Machine-learning estimates, not calculations

We ran surrogate HSE06 on selenium replacing a germanium atom paired with a Li_i interstitial in Ge-I and found that its defect-pair binding energy for Se_Ge(+2) + Li_i(+1) → Se_Ge–Li_i(+3) is -0.55 eV.

When vacancy-mediated Sb_Al (V_Al partner) carrying total charge -3 in θ-Al2O3 is calculated with surrogate r2SCAN, the activation energy for migration is 2.77 eV.

When the Li interstitial adjacent to a single Y atom replacing Si in low quartz (SiO2) is calculated with ML-HSE06, the complex binding energy with E_F at mid-gap is 1.51 eV.

When C on Ga's site next to interstitial Li in wurtzite GaN is calculated with ML-HSE06, the binding energy (attraction positive) for C_Ga(+1) + Li_i(+1) → C_Ga–Li_i(+2) is 0.32 eV.

We ran ML-predicted r2SCAN on mobile interstitial Si [-2] in GaAs (zinc-blende) and found that its activation energy for migration is 0.87 eV.

When Al on the Y sublattice and a single Ga atom replacing Y on neighbouring sites in bixbyite Y2O3 is calculated with ML-HSE06, the binding energy for all-neutral constituents is 0.45 eV.

We ran ML-predicted HSE06 on tin at a calcium site next to a zirconium atom occupying a calcium site in CaF2 (Fm-3m) and found that its binding energy (positive if they attract) (Sn_Ca(0) + Zr_Ca(+1) → Sn_Ca–Zr_Ca(+1)) is 0.58 eV.

When substitutional Cl on the O site next to the Sr-on-Ge substitution in hexagonal GeO2 is calculated with ML-predicted HSE06, the binding energy (positive if they attract) (Cl_O(+1) + Sr_Ge(-1) → Cl_O–Sr_Ge(0)) is 2 eV.